Estimated by a model fitted to DFT

F-43m LuNiSb(100) on R-3m CuGaO2(01-12)
functional: surrogate r2SCAN+rVV10
work of separation: 1.45 J/m²

hexagonal Hf2S(0001)/trigonal BaMg2As2(0001) stack
functional: surrogate r2SCAN+rVV10
remark: this method failed a lab check: work of separation
work of separation: 1.71 J/m²

I4/mmm MoSi2(110) on Im-3m Nb(100)
functional: surrogate r2SCAN+rVV10
work of separation: 4.14 J/m²

hexagonal Zn(0001)/cubic LaSb(100) stack
functional: surrogate r2SCAN+rVV10
work of separation: 1.05 J/m²

hexagonal La(0001)/cubic Ag(100) stack
functional: surrogate r2SCAN+rVV10
work of separation: 2.13 J/m²

P63mc CdSe(11-20) on I-42d CdSnAs2(110)
functional: surrogate r2SCAN+rVV10
work of separation: 0.47 J/m²

tetragonal Nb5Se4(100)/cubic ZnSe(110) stack
functional: surrogate r2SCAN+rVV10
remark: this method failed a lab check: work of separation
work of separation: 0.25 J/m²

cubic TmAu(100)/tetragonal NbIr(110) stack
functional: surrogate r2SCAN+rVV10
work of separation: 3.61 J/m²

Mo-terminated rhombohedral MoB2-structured MoB2(0001)–Al(001) interface
functional: surrogate r2SCAN+rVV10
remark: this method has passed no lab check, and failed one on pairs that react
work of separation: 4.4 J/m²

cubic MgAu(100)/tetragonal YSi2(101) stack
functional: surrogate r2SCAN+rVV10
work of separation: 2.2 J/m²

hexagonal Tl(10-10)/hexagonal MoSe2(0001) stack
functional: surrogate r2SCAN+rVV10
remark: this method failed a lab check: work of separation
work of separation: 0.5 J/m²

Fm-3m LaS(100) on I4/mcm Ta2B(001)
functional: surrogate r2SCAN+rVV10
work of separation: 2.06 J/m²

Cmcm LaRh(010) on P4/mbm Mo3B2(100)
functional: surrogate r2SCAN+rVV10
work of separation: 2.51 J/m²

rock salt-structured SrO(110)–Au(111) interface
functional: surrogate r2SCAN+rVV10
remark: this method failed a lab check: a work of adhesion's change between two substrates
work of separation: 1.1 J/m²

cubic TaN(100)/orthorhombic NbB(010) stack
functional: surrogate r2SCAN+rVV10
work of separation: 3.27 J/m²

rhombohedral PtTe(0001)/cubic NdZn(111) stack
functional: surrogate r2SCAN+rVV10
work of separation: 1.99 J/m²

Im-3m Mo(100) on I4/mcm Cr5B3(001)
functional: surrogate r2SCAN+rVV10
work of separation: 5.56 J/m²

P63/mmc Ru(10-10) on R-3c Fe2O3(01-12)
functional: surrogate r2SCAN+rVV10
remark: this method failed a lab check: work of separation
work of separation: 2.05 J/m²

Re(0001) on Si2N2O(010) (sinoite structure)
functional: surrogate r2SCAN+rVV10
remark: this method failed its lab check
work of separation: 2.57 J/m²

I4/mmm OsAl2(101) on P42/n Ag4SiO4(111)
functional: surrogate r2SCAN+rVV10
work of separation: 3.07 J/m²

X1 oxyorthosilicate-structured La2SiO5(−101)–Ir(001) interface
functional: surrogate r2SCAN+rVV10
remark: this method failed a lab check: a work of adhesion's change between two substrates
work of separation: 1.28 J/m²

cubic Pt(111)/orthorhombic YGe3(021) stack
functional: surrogate r2SCAN+rVV10
work of separation: 3.67 J/m²

Imm2 Cu2SnTe3(121) on P63/mmc V2AlC(0001)
functional: surrogate r2SCAN+rVV10
work of separation: 2.75 J/m²

hexagonal WC(10-11)/rhombohedral B13C2(01-12) stack
functional: surrogate r2SCAN+rVV10
work of separation: 4.63 J/m²